orthorhombic Lu2Mg3O6 (Fddd)
functional: ML-r2SCAN meta-GGA
static dielectric constant: 14.2

Cs2HfCl6 (Fm-3m), S on Cl's site
functional: an ML model of the study of a defect (r2SCAN+rVV10, against HSE06's band edges)
remark: further charges may be stable
defect's formation energy in mid-gap, under the growth that favours it: 1.42 eV

hexagonal KNbW6S14 (P-6)
functional: ML-r2SCAN+rVV10
predicted band gap: 1.60 eV

SiTe2(10-10) [P-3m1] deposited on CaMoO4(112) [I41/a]
functional: ML-r2SCAN+rVV10
remark: this method failed a lab check
work of separation: 0.29 J/m²

a-SiO2/(Ca,Lu)Ox/a-HfO2 (Ca:Lu = 75:25 in the interlayer)
functional: ML-r2SCAN meta-GGA
remark: a learned potential made the glass; this method failed a lab check; the HfO2 is largely crystalline
threshold shift: -0.737 V

amorphous B69H15La16 oxide
functional: ML-r2SCAN+rVV10
remark: a learned potential made the glass
formation energy: -2.72 eV/atom

rhombohedral Ga3ZrO6 (R-3)
functional: ML-HSE06 hybrid DFT
predicted band gap: 2.90 eV

triclinic AgCTeO3F3 (P-1), (010) facet, from the bulk band edges
functional: ML-r2SCAN+rVV10
ionization energy: 6.58 eV

tetragonal SmCu2B2C (I4/mmm), neutral Sm vacancy defect (v_Sm), Sm-rich
functional: ML-r2SCAN meta-GGA
formation energy: 4.52 eV

CoSi2(110) contact to single-layer PbI2
functional: ML-r2SCAN+rVV10 with HSE06 band edges
remark: this method failed a lab check
electron barrier: 0.50 eV

rhombohedral LaH2Cl (R-3m)
functional: ML-r2SCAN+rVV10
electron effective mass: 2.12 electron masses

hexagonal TaMo2C2 (P63cm), (11-20) facet
functional: an ML model of the study of adsorption in HSE06 (starting from r2SCAN's structures)
adsorption energy of O by HSE06: -1.73 eV